Estimated by a model fitted to DFT

NbO(100) [Pm3̄m] grown on HoMg(100) [Pm3̄m]; ML-predicted r2SCAN+rVV10; W_sep 2.9 J/m2
Sn(100) on AlN(11−20) (wurtzite structure); ML-predicted r2SCAN+rVV10 (remark: this method failed its lab check); W_sep 1 J/m2
BaO(100) [Fm3̄m] grown on KF(100) [Fm3̄m]; ML-predicted r2SCAN+rVV10; W_sep 0.6 J/m2
WC(112̄0) [P6̄m2] grown on Sr₃SiO(100) [Pnma]; ML-predicted r2SCAN+rVV10 (remark: this method failed a lab check: work of separation); W_sep 1.9 J/m2
Fd-3m LaPt2(100) on P-43m Cu3NbSe4(100); ML-predicted r2SCAN+rVV10 (remark: this method failed a lab check: work of separation); W_sep 1.8 J/m2
interface between Mg(0001) and C49-type TiSi₂(010); ML-predicted r2SCAN+rVV10 (remark: this method has passed no lab check, and failed one on pairs that react); W_sep 1.8 J/m2
Sc(0001) on Mg-ended KMgF3(001) (cubic perovskite structure); ML-predicted r2SCAN+rVV10 (remark: this method failed a lab check: a work of adhesion's change between two substrates); W_sep 0.9 J/m2
Pm-3m MgAu(110) on Pmmn RuB2(110); ML-predicted r2SCAN+rVV10; W_sep 2.7 J/m2
Mn₂Au(110) [I4/mmm] grown on SrMg₂Sb₂(0001) [P3̄m1]; ML-predicted r2SCAN+rVV10 (remark: this method failed a lab check: work of separation); W_sep 1.3 J/m2
YNi₂(111) [Fd3̄m] grown on BaNb₄O₆(001) [P4/mmm]; ML-predicted r2SCAN+rVV10; W_sep 2.7 J/m2
Cu(100) [Fm3̄m] grown on RbF(100) [Fm3̄m]; ML-predicted r2SCAN+rVV10 (remark: this method failed a lab check: work of separation); W_sep 0.4 J/m2
HfMo₂(111) [Fd3̄m] grown on BaAgP(0001) [P6₃/mmc]; ML-predicted r2SCAN+rVV10 (remark: this method failed a lab check: work of separation); W_sep 1.7 J/m2